Predictions of a model fitted to DFT for real and hypothetical materials (not calculations):

ML-r2SCAN+rVV10 gives amorphous Ge66Sn7Se20Ga7 (remark: a learned potential made the glass) a ΔEf of 0.01 eV atom⁻¹.

ML-r2SCAN+rVV10 gives a-B2O3-TiO2 (29.1 mol% TiO2, balance B2O3) (remark: a learned potential made the glass) a ΔEf of -2.67 eV atom⁻¹.

ML-r2SCAN+rVV10 predicts that a-Si43Zr29H18C10 (mass density 2.233 g cm⁻³) (remark: a learned potential made the glass) has a ΔEf of -0.23 eV atom⁻¹.

ML-r2SCAN+rVV10 predicts that a-In2O3-GeO2-SnO2 (22.4 mol% GeO2 and 17.6 mol% SnO2, balance In2O3) (remark: a learned potential made the glass) has a ΔEf of -1.77 eV atom⁻¹.

ML-r2SCAN+rVV10 gives a-Sc0.73Al0.14La0.13O1.5 (remark: a learned potential made the glass) a ΔEf of -3.71 eV atom⁻¹.

ML-r2SCAN+rVV10 gives a-ZrO2-SiO2-HfO2-Al2O3 (28 mol% SiO2, 15.5 mol% HfO2 and 3.6 mol% Al2O3, balance ZrO2) (remark: a learned potential made the glass) a ΔEf of -3.43 eV atom⁻¹.

ML-r2SCAN+rVV10 predicts that amorphous In60Sn20Ga15Ge5 oxide (remark: a learned potential made the glass) has a ΔEf of -1.80 eV atom⁻¹.

ML-r2SCAN+rVV10 predicts that amorphous Nb46Ti35Si11Co8 oxide (remark: a learned potential made the glass) has a ΔEf of -2.95 eV atom⁻¹.

ML-r2SCAN+rVV10 gives a-SiO2-ZnO-Na2O (26.9 mol% ZnO and 7.5 mol% Na2O, balance SiO2) (remark: a learned potential made the glass) a ΔEf of -2.62 eV atom⁻¹.

ML-r2SCAN+rVV10 predicts that a-Ge0.76Si0.24O2 (remark: a learned potential made the glass) has a ΔEf of -2.02 eV atom⁻¹.

ML-r2SCAN+rVV10 gives a-Se78Si16Te6 (remark: a learned potential made the glass) a ΔEf of -0.14 eV atom⁻¹.

ML-r2SCAN+rVV10 gives a-Se58Ga22Te20 (remark: a learned potential made the glass) a ΔEf of -0.28 eV atom⁻¹.

ML-r2SCAN+rVV10 predicts that a-S41Te25Se22Ge12 (remark: a learned potential made the glass) has a ΔEf of -0.01 eV atom⁻¹.

ML-r2SCAN+rVV10 predicts that a-SiO2-SnO2-Bi2O3 (31.8 mol% SnO2 and 13.6 mol% Bi2O3, balance SiO2) (remark: a learned potential made the glass) has a ΔEf of -2.28 eV atom⁻¹.

ML-r2SCAN+rVV10 predicts that a-La2O3-Al2O3-HfO2 (32 mol% La2O3 and 32 mol% Al2O3, balance HfO2) (remark: a learned potential made the glass) has a ΔEf of -3.57 eV atom⁻¹.

ML-r2SCAN+rVV10 predicts that Co51In27Si22 amorphous alloy (remark: a learned potential made the glass) has a ΔEf of 0.03 eV atom⁻¹.

ML-r2SCAN+rVV10 predicts that amorphous La78Y22 oxide (remark: a learned potential made the glass) has a ΔEf of -3.68 eV atom⁻¹.

ML-r2SCAN+rVV10 predicts that a-Ga2O3-K2O-WO3 (25.7 mol% K2O and 23 mol% WO3, balance Ga2O3) (remark: a learned potential made the glass) has a ΔEf of -2.10 eV atom⁻¹.

ML-r2SCAN+rVV10 gives a-Al2O3-TiO2-Nb2O5 (38.7 mol% TiO2 and 10.5 mol% Nb2O5, balance Al2O3) (remark: a learned potential made the glass) a ΔEf of -3.19 eV atom⁻¹.

ML-r2SCAN+rVV10 predicts that amorphous La45Zr25Nb23Si7 oxide (remark: a learned potential made the glass) has a ΔEf of -3.50 eV atom⁻¹.

ML-r2SCAN+rVV10 predicts that amorphous In59Mg21W20 oxide (remark: a learned potential made the glass) has a ΔEf of -2.11 eV atom⁻¹.

ML-r2SCAN+rVV10 predicts that amorphous Al82Zn18 oxide (remark: a learned potential made the glass) has a ΔEf of -2.98 eV atom⁻¹.

ML-r2SCAN+rVV10 gives amorphous Ni76Ge24 oxide (remark: a learned potential made the glass) a ΔEf of -1.60 eV atom⁻¹.

ML-r2SCAN+rVV10 gives amorphous Al56B44 oxynitride with 23% N (remark: a learned potential made the glass) a ΔEf of -2.46 eV atom⁻¹.

ML-r2SCAN+rVV10 predicts that a-Ta0.51Zn0.49OxNy (N/(N+O) = 0.5) (remark: a learned potential made the glass) has a ΔEf of -1.70 eV atom⁻¹.

ML-r2SCAN+rVV10 gives a-Si0.9C0.03N0.07 (mass density 2.336 g cm⁻³) (remark: a learned potential made the glass) a ΔEf of 0.16 eV atom⁻¹.

ML-r2SCAN+rVV10 gives a-Ge0.5As0.2Se0.3 (remark: a learned potential made the glass) a ΔEf of -0.01 eV atom⁻¹.

ML-r2SCAN+rVV10 gives a-HfO2-ZrO2-Ta2O5 (21.9 mol% ZrO2 and 4.2 mol% Ta2O5, balance HfO2) (remark: a learned potential made the glass) a ΔEf of -3.66 eV atom⁻¹.

ML-r2SCAN+rVV10 gives a-H0.43N0.28B0.15C0.14 (mass density 2.696 g cm⁻³) (remark: a learned potential made the glass) a ΔEf of -0.29 eV atom⁻¹.

ML-r²SCAN predicts that Ga88Nb12 amorphous alloy (remark: a learned potential made the glass) has a ΔEf of 0.05 eV atom⁻¹.

ML-r2SCAN+rVV10 predicts that amorphous Te76Ag16Ge8 oxide (remark: a learned potential made the glass) has a ΔEf of -1.09 eV atom⁻¹.

ML-r2SCAN+rVV10 predicts that a-Y2O3-SiO2-CaO-Al2O3 (29.2 mol% SiO2, 24.8 mol% CaO and 7.3 mol% Al2O3, balance Y2O3) (remark: a learned potential made the glass) has a ΔEf of -3.55 eV atom⁻¹.